Machine-learning estimates, not calculations

Within surrogate r2SCAN+rVV10, rhombohedral As(0001) on a D0a Cu₃Al(100) substrate is found to have a work of separation of 1.14 J/m².
Within surrogate r2SCAN+rVV10, Pbca ZnSb(100) on Pm-3m Rb3AuO(110) is found to have a work of separation of 0.62 J/m².
Within surrogate r2SCAN+rVV10, P-6m2 MoC(11-20) on R-3m B6O(01-12) (remark: this method failed a lab check: work of separation) is found to have a work of separation of 4.67 J/m².
Within surrogate r2SCAN+rVV10, orthorhombic CaAg(010) on a cubic Li₂S(110) substrate (remark: this method failed a lab check: work of separation) is found to have a work of separation of 0.8 J/m².
hexagonal Zr₅Si₃(0001) on a TaN(11-20) (P-6m2) substrate was studied in surrogate r2SCAN+rVV10, where its work of separation equals 3.98 J/m².
Within surrogate r2SCAN+rVV10, B1 MgO(100) on a hexagonal CaP(10-10) substrate is found to have a work of separation of 0.84 J/m².
trigonal MgBe₂N₂(0001) on a tetragonal AlGaAs₂(100) [zincblende (110)] substrate was studied in surrogate r2SCAN+rVV10, where its work of separation equals 0.52 J/m².
Within surrogate r2SCAN+rVV10, hexagonal TaS₂(0001) on a cubic CdS(110) substrate (remark: this method failed a lab check: work of separation) is found to have a work of separation of 0.32 J/m².
Within surrogate r2SCAN+rVV10, the interface between Hf(0001) and scheelite-structured SrMoO₄(001) (remark: this method failed a lab check: a work of adhesion's change between two substrates) is found to have a work of separation of 2.26 J/m².
the interface between W(110) and CrB-structured VB(101) was studied in surrogate r2SCAN+rVV10 (remark: this method has passed no lab check, and failed one on pairs that react), where its work of separation equals 4.97 J/m².
I4/mcm Mo5Ge3(110) on P-62m Pt2Ge(10-10) was studied in surrogate r2SCAN+rVV10, where its work of separation equals 3.76 J/m².
D019 Ti₃Al(10-10) on a cubic SrS(100) substrate was studied in surrogate r2SCAN+rVV10 (remark: this method failed a lab check: work of separation), where its work of separation equals 1.11 J/m².
hexagonal Zn(0001) on a hexagonal Zr₅Si₃(0001) substrate was studied in surrogate r2SCAN+rVV10, where its work of separation equals 2.77 J/m².
orthorhombic WTe₂(001) on a cubic AlP(110) substrate was studied in surrogate r2SCAN+rVV10 (remark: this method failed a lab check: work of separation), where its work of separation equals 0.25 J/m².
Within surrogate r2SCAN+rVV10, P-3m1 Co2AlSi2(11-20) on Fm-3m PbTe(100) (remark: this method failed a lab check: work of separation) is found to have a work of separation of 1.11 J/m².
hexagonal C(0001) on a CrB-type TaB(001) substrate was studied in surrogate r2SCAN+rVV10, where its work of separation equals 1.11 J/m².
Within surrogate r2SCAN+rVV10, P-3m1 CaZn2As2(0001) on P2/c ScTaO4(010) is found to have a work of separation of 0.66 J/m².
cubic LaSn₃(100) on a rhombohedral BaGeF₆(01-12) substrate was studied in surrogate r2SCAN+rVV10 (remark: this method failed a lab check: work of separation), where its work of separation equals 1.18 J/m².
I-42d CuGaSe2(110) on Fm-3m Rb2Se(110) was studied in surrogate r2SCAN+rVV10, where its work of separation equals 0.7 J/m².
Within surrogate r2SCAN+rVV10, Fm-3m Pd(110) on R3m RbIO3(11-20) (remark: this method failed a lab check: work of separation) is found to have a work of separation of 0.95 J/m².
Within surrogate r2SCAN+rVV10, hexagonal Pm(0001) on a trigonal SrMg₂Bi₂(0001) substrate (remark: this method failed a lab check: work of separation) is found to have a work of separation of 1.53 J/m².
Within surrogate r2SCAN+rVV10, orthorhombic HfSi(001) on a cubic BaTe(100) substrate (remark: this method failed a lab check: work of separation) is found to have a work of separation of 0.76 J/m².
trigonal NiTe₂(0001) on an orthorhombic TiGe₂(010) substrate was studied in surrogate r2SCAN+rVV10, where its work of separation equals 0.94 J/m².
P63/mmc Nb2GaC(0001) on Pm-3m ScPt3(110) was studied in surrogate r2SCAN+rVV10, where its work of separation equals 5.51 J/m².
tetragonal BaMoO₄(112) on a scheelite-type SrZnF₄(001) substrate was studied in surrogate r2SCAN+rVV10, where its work of separation equals 0.83 J/m².
Within surrogate r2SCAN+rVV10, trigonal TiSe₂(0001) on a rhombohedral BaSiF₆(11-20) substrate (remark: this method failed a lab check: work of separation) is found to have a work of separation of 0.21 J/m².
tetragonal Ni₃P(100) on a TaN(11-20) (P-62m) substrate was studied in surrogate r2SCAN+rVV10, where its work of separation equals 2.3 J/m².
Within surrogate r2SCAN+rVV10, hexagonal LaGa₂(10-11) on a tetragonal MgF₂(110) substrate (remark: this method failed a lab check: work of separation) is found to have a work of separation of 0.62 J/m².
C2/m Pt3Si(110) on P63/mmc Zr(0001) was studied in surrogate r2SCAN+rVV10, where its work of separation equals 5.15 J/m².
Within surrogate r2SCAN+rVV10, the interface between Au(111) and FeB-structured HfSi(210) (remark: this method has passed no lab check, and failed one on pairs that react) is found to have a work of separation of 2.65 J/m².
Within surrogate r2SCAN+rVV10, Fm-3m Ag(110) on Fm-3m K2Se(110) (remark: this method failed a lab check: work of separation) is found to have a work of separation of 0.68 J/m².
Within surrogate r2SCAN+rVV10, hexagonal Ti(10-10) on a CsCl-type TbMg(100) substrate is found to have a work of separation of 2.77 J/m².